Throughout this document, values are a machine-learned model's estimates of what the named functional would produce, not calculations or measurements. Some random noise has been added.

[ML-predicted r2SCAN] The segregation energy per dopant atom for an interface between HfIr3 and SiGe(110) containing the Au interstitial (remark: an idealized interface) is -2.0 eV.
The ML-predicted HSE06 defect binding energy (pair and separate parts all uncharged, positive means bound) for the nearest-neighbour configuration of interstitial Mo and Zr on the Cu sublattice in Cu2O is about 2.28 eV.
Within ML-predicted r2SCAN+rVV10, the separation energy per unit area (after relaxation, impurity kept on the side that minimizes the energy) for the Pd(111)/SrSnO3(001) (orthorhombic perovskite structure) stack with Cr at a coverage of 1/3 ML between the layers (remark: this method failed a lab check: a work of adhesion's change between two substrates) comes to 2.33 J/m².
If you need the relaxed interfacial work of separation for the interface between Ag(111) and C-ended WC(0001) (tungsten carbide structure) containing an amount of C equivalent to 0.57 ML (remark: this method has passed no lab check, and failed one on pairs that react), ML-predicted r2SCAN+rVV10 gives 0.5 J/m2.
The ML-predicted HSE06 value of the neutral-state binding energy for the nearest-neighbour pair of Pd occupying one Hf site and a single Ta interstitial in HfO2 (Pca21) is 9.08 eV.
The table lists the ML-predicted r2SCAN bulk-to-interface segregation energy for an extra S atom between lattice sites at an interface site in the La4Rh3 (relaxed from COD 1541074)/Si(111) stack (remark: an idealized interface) as about -2.51 eV.
Evaluating the pair binding energy (energy of the isolated neutral defects minus that of the neutral pair) for wurtzite AlN containing the Cr_i defect and Pt at an interstitial site as nearest neighbours with ML-predicted HSE06 gives 2.7 eV.
ML-predicted r2SCAN | interstitial N in the interfacial region of LaCu2/Si(001) (remark: an idealized interface) | dopant segregation energy (best interface site relative to the semiconductor interior, negative if the interface is preferred) | -2.13 eV
